| crystal | space group | system | theory | remark | result |
|---|---|---|---|---|---|
| orthorhombic HfZr2Bi3 | #63 | - | ML-r²SCAN+rVV10 | - | estimated energy band gap 0.0 eV |
| P-31m BaSb2O6(10-11) with a Fm-3m ErSb(100) overlayer | - | - | ML-r²SCAN+rVV10 | this method failed a lab check | W_sep 1.3 J/m2 |
| Zr3AlAg8P2Ru3 | I4/m | (101) surface | ML-r2SCAN | - | surface energy γ 1.3 J/m2 |
| film of Cd(0001) on LaOCl(001) (matlockite structure) | - | - | ML-r²SCAN+rVV10 with HSE06 band edges | - | electron injection barrier 1.4 eV |
| La4Rh2Ag | P1 | - | ML-r2SCAN | - | E_form -0.5 eV per atom |
| Ba3GaSb2O9 | P-3m1 | - | ML-r2SCAN | - | shear elastic modulus 92 GPa |
| MoC | Fm-3m | C and Mo on each other's sites, charge: 0 | ML-r2SCAN | - | formation energy of a close antisite pair 8.8 eV |
| Ga in Cu at 650 K | - | - | ML-r2SCAN | - | grain boundary segregation free energy -0.2 eV |
| AlP0.5625As0.4375/GaAs, coherently strained to (001)-oriented GaSb | - | - | ML-HSE06 with spin–orbit coupling | this method failed a lab check | conduction band step from AlAs0.4375P0.5625 to GaAs -0.3 eV |
| Be2V2Zn5Ga5Ag | R-3 | - | ML-r2SCAN | - | E_form -0.1 eV per atom |
| triclinic La9Zr3Si3AsN | #1 | - | ML-r2SCAN | - | E_form -0.7 eV per atom |
| amorphous Ti70Hf16Nb14 oxide | - | - | ML-r²SCAN+rVV10 | a learned potential made the glass | Young's modulus (Y) 121 GPa |
| amorphous As55S22Te19Ge4 | - | - | ML-r²SCAN+D3 | a learned potential made the glass | estimated band gap excluding tail states 1.3 eV |
| monoclinic Li2Mg3TiO6 | #12 | - | ML-r2SCAN | - | hole effective mass 2.0 mₑ |
| amorphous Al53Ti29Hf18 oxynitride with 8% N | - | - | ML-r²SCAN with HSE06's shift | a learned potential made the glass; this method failed a lab check | estimated Tauc-plot optical bandgap 4.0 eV |
| film of Tl(0001) on Nb2O5(111) (B-type pentoxide structure) | - | - | ML-r²SCAN+rVV10 | this method failed a lab check | W_sep 0.5 J/m2 |
| Y8P3CS4 | R-3m | - | ML-r2SCAN | - | E_form -2.0 eV per atom |
| a-DyInO3/4H-SiC interface | - | - | ML-r²SCAN with hybrid band edges | a learned potential made the glass; this method failed a lab check; 4f levels left out | conduction band step from 4H-SiC to DyInO3 -1.4 eV |
| amorphous Ta2O5-doped TeO2 (19 mol% Ta2O5) | - | - | ML-r²SCAN+rVV10 | a learned potential made the glass | formation energy E_f -1.8 eV per atom |
| amorphous Co80Fe11B9 | - | - | ML-r2SCAN | a learned potential made the glass | formation energy E_f 0.1 eV per atom |
| monoclinic Ba3Pt2Se6 | #15 | at T = 300 K | ML-r2SCAN | - | isotopically pure κph 1.1 W m⁻¹ K⁻¹ |
| orthorhombic BaMg3O4 | #59 | Ba–Mg antisite pair, charge: 0 | ML-r2SCAN | - | formation energy of a close antisite pair 3.2 eV |
| F-43m ErAuSn(110)/Fm-3m SrTe(100) | - | - | ML-r²SCAN+rVV10 with HSE06 band edges | 4f levels left out | valence band step from SrTe to ErAuSn 1.7 eV |
| HfSn on ZnO(0001) | - | - | ML-r²SCAN with HSE06 band edges | this method failed a lab check | electron injection barrier -0.8 eV |
| triclinic Be6Ga8AlSi6Sb3N24 | #1 | - | ML-r2SCAN | - | conduction-band effective mass 0.8 mₑ |
| Li3Zr9N5 | P-3m1 | - | ML-r2SCAN | - | room-temperature resistivity 69 μΩ cm |
| hexagonal thorium(IV) sulfide (ThS2) | #194 | Cu atom occupying a Th lattice site | ML-r²SCAN+rVV10 with HSE06 band edges | further charges may be stable | acceptor level (-/0) above Ev 0.8 eV |
| CaGe2 | P-3m1 | - | ML-PBEsol | - | B0 55 GPa |
| orthorhombic Sr3VZn21Ni22 | #44 | - | ML-r2SCAN | - | estimated energy band gap 0.0 eV |
| amorphous As53Ge23Se24 | - | - | ML-r²SCAN+rVV10 | a learned potential made the glass | Young's modulus (Y) 30 GPa |
| monoclinic FrNa2GdBr6 | #13 | - | ML-r²SCAN+rVV10 | - | conduction-band effective mass 39 mₑ |
| monoclinic Be3Cd2HgTe4Se2 | #8 | Te antisite on the Cd site, at the chemical potential limit most favorable to the defect | ML-r²SCAN+rVV10 with HSE06 band edges | further charges may be stable | energy of defect formation with the Fermi level at the gap centre 1.6 eV |